Output of a DFT surrogate for real and hypothetical materials (not first-principles results).

With ML-r2SCAN+rVV10 with HSE06 band edges, we obtain for the orthorhombic Si2N2O(100)/tetragonal SnO2(101) interface a valence-band offset (Si2N2O minus SnO2) of 1.00 eV.
Calculations on the orthorhombic ThSe2(001)/hexagonal CdSe(11-20) interface with ML-r2SCAN+rVV10 with HSE06 band edges yield a valence-band offset (ThSe2 minus CdSe) of 0.65 eV.
Calculations on the rhombohedral BaSnF6(10-10)/cubic GaAs(110) interface with ML-r2SCAN+rVV10 with HSE06 band edges yield a valence-band offset (BaSnF6 minus GaAs) of -6.35 eV.
Calculations on the cubic LaN(100)/cubic MgO(100) interface with ML-r2SCAN+rVV10 with HSE06 band edges yield a valence-band offset (LaN minus MgO) of 2.72 eV.
Calculations on the cubic PbS(100)/cubic NbRuSb(110) interface with ML-r2SCAN+rVV10 with HSE06 band edges yield a valence-band offset (PbS minus NbRuSb) of -0.17 eV.
Calculations on P4mm BaTiO3(110) on P63/mmc MnTe(0001) with ML-r2SCAN+rVV10 with HSE06 band edges yield a valence-band offset (BaTiO3 minus MnTe) of -2.49 eV.
Calculations on Pmc21 ScAlN2(110) [wurtzite (10-10)] on R3m MoS2(0001) with ML-r2SCAN+rVV10 with HSE06 band edges yield a valence-band offset (ScAlN2 minus MoS2) of 0.15 eV.
With ML-r2SCAN+rVV10 with HSE06 band edges, we obtain for the rhombohedral Sr3V2O8(01-12)/orthorhombic Sr3GeO(100) interface a valence-band offset (Sr3V2O8 minus Sr3GeO) of -5.01 eV.
Calculations on Pnma GdAlO3(001) on I-42d CuInSe2(110) with ML-r2SCAN+rVV10 with HSE06 band edges (remark: 4f levels left out) yield a valence-band offset (GdAlO3 minus CuInSe2) of -2.69 eV.
Calculations on the cubic NaF(100)/tetragonal CdZnTe2(100) [zincblende (110)] interface with ML-r2SCAN+rVV10 with HSE06 band edges yield a valence-band offset (NaF minus CdZnTe2) of -4.24 eV.
Calculations on the tetragonal ZnAl2Se4(100)/monoclinic ScAl3N4(010) [wurtzite (11-20)] interface with ML-r2SCAN+rVV10 with HSE06 band edges yield a valence-band offset (ZnAl2Se4 minus ScAl3N4) of -0.88 eV.
With ML-r2SCAN+rVV10 with HSE06 band edges, we obtain for the cubic ScNiSb(110)/cubic BaSnO3(100) interface a valence-band offset (ScNiSb minus BaSnO3) of 3.28 eV.